Approximate values: calculated results with some random noise added.

Applied to La in W at 850 K, approximate r²SCAN gives the free energy of grain boundary segregation as about -2.7 eV.
This section concerns the Ge–Hf complex (Ge_Al–Hf_Al) in 2H-aluminum nitride, whose charge-state transition level (−2/−1) under the CBM in approximate HSE is about 0.35 eV.
The table lists the approximate HSE Eb (isolated defects minus complex) for neutral defects for the Ga–Ti complex (Ga_Al–Ti_Al) in wurtzite aluminum nitride as -0.3 eV.
Note on diffusion of interstitial Ta in wurtzite gallium nitride (P6_3mc, q = +2, unpaired electrons: 1): migration energy barrier Em parallel to the (0 0 1) plane with approximate HSE is 0.86 eV.
For the Eb (isolated defects minus complex) for neutral defects of the vacancy–H complex (Vac_O–H_i) in c-indium oxide (remark: the atom fills the vacancy), approximate HSE yields about -0.3 eV.
When the Ga0.25In0.75As/InP0.625As0.375 heterojunction on InP0.8125Sb0.1875(001) is treated with approximate HSE06 + spin-orbit coupling, the CBO (InAs0.375P0.625 − In0.75Ga0.25As) is 0.3 eV.
Note that the approximate HSE Eb (isolated defects minus complex) for neutral defects for Zn on Ga's site next to a vacancy of O in beta-Ga2O3 (C2/m) is about 1.76 eV.
Going by approximate r²SCAN, the free energy of grain boundary segregation for the Y impurity in Mo at T = 550 K should be about -1.31 eV.
The approximate HSE number for the Eb (isolated defects minus complex) for As_Te[+1] + Vac_Cd[0] + h⁺ → (As_Te–Vac_Cd)[+2] of the As–vacancy complex (As_Te–Vac_Cd) in zinc-blende cadmium telluride (F-43m) (remark: As_Te–v_Cd(+2) can rearrange into a lower defect; As_Te–v_Cd can rearrange into a lower defect; the host may rearrange around As_Te(+1)) is about 1.60 eV.
Q: What is the approximate HSE06 + spin-orbit coupling VBO (In0.4375Ga0.5625As − In0.375Al0.625As) for the Ga0.5625In0.4375As/Al0.625In0.375As heterojunction on AlP0.6875Sb0.3125(001)? A: 0.26 eV.
Evaluating the Eb (isolated defects minus complex) for Fermi level at the host's own trapped hole's level for Ca on Ga's site next to Zn on Ga's site in beta-Ga2O3 (C2/m) (remark: the host may rearrange around Ca_Ga–Zn_Ga(+1)) with approximate HSE gives 0.06 eV.
With approximate r²SCAN, the relative energy (Si site in the 2nd Si atomic layer vs. main interface site) for a substitutional B impurity (Ge or Si site) at the Ge-on-Si(001) interface (1.69×10¹⁴ per cm²) is about 0.1 eV.
